{"compound": "Na3BiV2O8", "space_group": "P-3m1", "method": "ML-r2SCAN shifted to the HSE06 gap", "refractive index at 589 nm (across c)": 2.04}
{"compound": "La2NiPt6B (0001) surface", "space_group": "R-3m", "method": "ML-r2SCAN", "tensile surface stress averaged over directions [N/m]": 1.88}
{"compound": "V2Fe2Pd", "space_group": "P4/mbm", "method": "ML-r2SCAN", "interband ε2 (5 eV)": 8.8}
{"compound": "Ba6PdAs2", "space_group": "P-31m", "method": "ML-r2SCAN+rVV10", "colour CIELAB (L*)": 59.2}
{"compound": "GaPTeS3", "space_group": "P1", "method": "ML-r2SCAN+rVV10 and r2SCAN", "electron polaron mass [m_e]": 0.94}
{"compound": "BaLaNiSi3", "space_group": "Fmmm", "method": "ML-r2SCAN", "states at the Fermi level [per eV per atom]": 0.295}
{"compound": "Sc7InS5", "space_group": "Cmcm", "method": "ML-r2SCAN", "rms Fermi velocity [×10⁵ m/s]": 2.69}
{"compound": "Li4CdAs2", "space_group": "R-3m", "method": "ML-r2SCAN+rVV10", "electron mass (in the ab plane) [m_e]": 0.41}
{"compound": "Na6Sr3Ni2PtN12", "space_group": "P2_12_12_1", "method": "ML-r2SCAN+U", "hole density of states mass [m_e]": 7.6}
{"compound": "Mg8Ga4Sb3PN16", "space_group": "I-4", "system": "T/K = 300", "method": "ML-r2SCAN", "heat capacity weighted anharmonic linewidth percent of frequency": 0.59}
{"compound": "Sc2BiSe", "space_group": "R-3m", "method": "ML-r2SCAN+rVV10", "states at the Fermi level [per eV per atom]": 0.521}
{"compound": "LaPO4", "space_group": "P4/nbm", "method": "ML-r2SCAN + spin-orbit coupling", "valence spin splitting coefficient α [eV Å]": 0.0000}
{"compound": "Y2CoIrGa", "space_group": "Imm2", "method": "ML-r2SCAN", "magnetisation [T]": 0.024}
{"compound": "Na3Cr3Si2SeS8", "space_group": "P2_1", "system": "S vacancy defect, in the growth environment that most promotes this defect", "method": "ML-r2SCAN+rVV10 with HSE06 band edges", "remark": "further charges may be stable", "formation energy with Fermi level at valence band top (charge +2) [eV]": 0.43}
{"compound": "Ba2PtSnO6", "space_group": "R-3m", "method": "ML-r2SCAN", "gap slope with pressure [meV/GPa]": 29}
{"compound": "ZnAgGe2Pt6", "space_group": "Imm2", "method": "ML-r2SCAN", "resistivity times mean free path along worst axis [×10⁻¹⁶ Ω m²]": 21.5}